- trigonal MgI2(0001)/orthorhombic ScAlN2(100) [wurtzite (11-20)] interface: ML-r²SCAN+rVV10 (remark: this method failed a lab check) work of separation 0.36 J/m²
- MnNi5Se (space group P4/mmm, no. 123), (112) face: an ML model of the study of adsorption in HSE06 (starting from r²SCAN+rVV10's structures) adsorption energy of CO by HSE06 -2.03 eV
- Ge2In10OSb6Te (space group P1, no. 1): ML-r²SCAN+rVV10 predicted band gap 0.00 eV
- Cd8Zr3 (space group R-3m, no. 166): ML-r²SCAN resistivity at 300 K 37.4 μΩ cm
- KO6Sb2Ta (space group P-3m1, no. 164): ML-DD-RSH-CAM with spin-orbit coupling predicted band gap 4.85 eV
- CuAl on an O-terminated diamond(100) substrate: ML-r²SCAN with HSE06 band edges (remark: this method failed a lab check) electron barrier 3.26 eV
- Br2OS (space group Pca21, no. 29): ML-HSE06 predicted band gap 3.43 eV
- barium digermanide (BaGe2) (space group P-3m1, no. 164): ML-r²SCAN plasma frequency 1.66 eV